Machine-learning estimates for known or invented materials (not calculations)

Calculations on Sr3LaFe2O9 (P-3m1) with ML-DFT-HSE06 yield an estimated band-gap energy of 0.00 eV.

With ML-r2SCAN+rVV10, we obtain for Ge3Ni8SiS16(100) surface (P-1) an ionization potential of 5.77 eV.

With ML-DFT-r2SCAN, we obtain for Ba6Yb4TeSeO10 (P-1) an electron effective mass m* of 33 m0.

Calculations on the lanthanum(001)–Al-terminated 211 MAX-structured Ti2AlN(0001) interface with ML-r2SCAN+rVV10 (remark: this method failed a lab check) yield a work of separation of 2.19 J/m2.

Calculations on ScNb2FeB8 (Fmmm) with ML-DFT-r2SCAN yield a resistivity ρ at 300 K of 22.8 uOhm cm.

With ML-DFT-HSE06, we obtain for Sr2GeO4(100) surface (P21/c) (from the bulk band edges) an ionization potential of 6.06 eV.

Calculations on ZrTi3Ru2 (P4/mmm) with ML-r2SCAN, quasi-harmonic to first order yield a r²SCAN orientation-averaged coefficient of linear thermal expansion at 300 K of 7.2 10⁻⁶/K.

Calculations on TlPb2CrSe4(001) surface (C2/m) with ML-DFT-r2SCAN yield an ionization potential of 4.00 eV.

With ML-DFT-r2SCAN, we obtain for Li4BaAl2P4 (Immm) (remark: without LO-TO splitting) an ω_max(Γ) of 470 cm-1.

With ML-r2SCAN+rVV10 with HSE06 band edges, we obtain for monolayer PtS2 on As(01-12) (remark: this method failed a lab check) a Schottky barrier Φn of 0.59 eV.

Calculations on NaBa4Ga3N6 (Im-3m) (300 K) with ML-DFT-r2SCAN yield a kL (no isotope scattering) of 2.41 W/(m K).

Calculations on silica(001) [I-42d]/α-Zn2SiO4(21-31), coincidence cell 3 with ML-r2SCAN+rVV10 (remark: this method failed a lab check) yield a work of separation of 2.28 J/m2.

Calculations on Y on W's site in Y2W3O12 (Pbcn) with ML-r2SCAN with HSE06 band edges (remark: further charges may be stable) yield an acceptor level (−1/0) above Ev of 3.20 eV.

With ML-DFT-r2SCAN, we obtain for ZnSnAsSb (I212121) (300 K) a kL (no isotope scattering) of 11.7 W/(m K).

Calculations on NCu(110) surface (Fd-3m) with ML-DFT-r2SCAN yield a workfunction of 4.83 eV.

With ML-DFT-r2SCAN, we obtain for Ni3Se4 (C2/m) a resistivity ρ at 300 K of 38.4 uOhm cm.

With ML-DFT-r2SCAN, we obtain for Mn in dilute solid solution in Pt a solution energy referenced to the solute's elemental chemical potential of -2.15 eV.

With ML-DFT-r2SCAN, we obtain for ZnMg(112) surface (I41/amd) a specific surface energy of 0.72 J/m2.

Calculations on NiRu (I41/amd) with ML-DFT-PBEsol yield a resistivity ρ at 300 K of 13.9 uOhm cm.

Calculations on LiCdPO4 (P-421m) with ML-DFT-r2SCAN yield an ε∞ of 2.89.

Calculations on the Zn0.875Cd0.125Se/magnesium sulfide heterojunction grown on GaAs(001) with ML-HSE06 + spin-orbit coupling (remark: this method failed a lab check) yield a valence band step from MgS to Zn0.875Cd0.125Se of 1.70 eV.

With an ML model of a learned potential, we obtain for amorphous Ge-Sb-Te-S (31 at.% Sb, 20 at.% Te and 8 at.% S, balance Ge) a dens. of 5.34 g cm⁻³.

Calculations on amorphous SiC1.633N0.7 (ρ = 2.852 g/cm³) with ML-DFT-r2SCAN (remark: a learned potential made the glass) yield a total dielectric constant (electronic + ionic) of 12.5.

Calculations on Na2CdBr4(010) surface (Cmmm) with ML-DFT-r2SCAN yield an ionization potential of 7.10 eV.

Calculations on amorphous Co33Zr31Al18Si18 oxide with ML-r2SCAN with HSE06's shift (remark: a learned potential made the glass; this method failed a lab check) yield an estimated Tauc band gap of 4.58 eV.

With ML-r2SCAN+rVV10, we obtain for the cerium(001)–Ta-terminated ε-Fe2N-structured ditantalum nitride (0001) interface (remark: this method failed a lab check) a work of separation of 3.62 J/m2.

With ML-DFT-r2SCAN, we obtain for amorphous As-Te-Se (23 at.% Te and 22 at.% Se, balance As) (remark: a learned potential made the glass) a total dielectric constant (electronic + ionic) of 16.9.

With ML-r2SCAN with HSE06 band edges, we obtain for a gallium vacancy in InGa7S8 (R-3m) (at the allowed chemical potentials that minimize its formation energy) (remark: further charges may be stable) a ΔHf (EF = E_VBM + Eg/2) of 1.40 eV.

With ML-DFT-r2SCAN, we obtain for amorphous Sb52Al48 oxide (remark: a learned potential made the glass) a form. energy of -2.35 eV per atom.

Calculations on 4H silicon carbide (0001)A/tetragonal lead titanate (100) with ML-r2SCAN+rVV10 with HSE06 band edges yield a valence band step from PbTiO3 to SiC of 0.99 eV.

Calculations on Ra3Al3N5 (C2/c) with ML-DFT-r2SCAN yield a formation energy per atom of -1.02 eV per atom.

With ML-r2SCAN+rVV10 with HSE06 band edges, we obtain for the iridium(001)–Ti-terminated orthorhombic perovskite-structured calcium titanate (010) interface a Schottky barrier Φn of 0.92 eV.